Surrogate-model predictions for possibly hypothetical materials (not first-principles results)

[ML-r²SCAN+rVV10] orthorhombic perovskite BaTiO3 (100)/Zn2SnO4 (010) [spinel (110)] interface (remark: this method failed a lab check): ideal work of separation (W_sep) = 2.14 J/m²
[ML-r²SCAN+rVV10] Im-3m Li(100) on Fd-3m HfMo2(110) (remark: this method failed a lab check): ideal work of separation (W_sep) = 2.25 J/m²
[ML-r²SCAN+rVV10] P63/mmc Ti2GaC(0001) on F-43m GaSb(100) (remark: this method failed a lab check): ideal work of separation (W_sep) = 3.21 J/m²
[ML-r²SCAN+rVV10] Fdd2 Au2O3(110) on I-42d CuGaS2(110) (remark: this method failed a lab check): ideal work of separation (W_sep) = 2.15 J/m²
[ML-r²SCAN+rVV10] SiSe2 (110)/Cs2Se3 (010) interface (remark: this method failed a lab check): ideal work of separation (W_sep) = 0.21 J/m²
[ML-r²SCAN+rVV10] Pnnm PtGe2(010) on Cc Cu2SiS3(010) (remark: this method failed a lab check): ideal work of separation (W_sep) = 1.08 J/m²
[ML-r²SCAN+rVV10] BaSnF6 (01-12)/SrO (100) interface (remark: this method failed a lab check): ideal work of separation (W_sep) = 0.50 J/m²
[ML-r²SCAN+rVV10] Fd-3m YPt2(100) on Pnma NiSi(001), fit 2 (remark: this method failed a lab check): ideal work of separation (W_sep) = 3.43 J/m²
[ML-r²SCAN+rVV10] ZrS3 (001)/Ca2SiO4 (100) interface (remark: this method failed a lab check): ideal work of separation (W_sep) = 0.34 J/m²
[ML-r²SCAN+rVV10] LaPd3 (100)/PdS (100) interface (remark: this method failed a lab check): ideal work of separation (W_sep) = 2.50 J/m²
[ML-r²SCAN+rVV10] P4/nmm LaOF(001) on F-43m CdS(110) (remark: this method failed a lab check): ideal work of separation (W_sep) = 1.00 J/m²
[ML-r²SCAN+rVV10] FePt (100)/KBrO3 (11-20) interface (remark: this method failed a lab check): ideal work of separation (W_sep) = 2.30 J/m²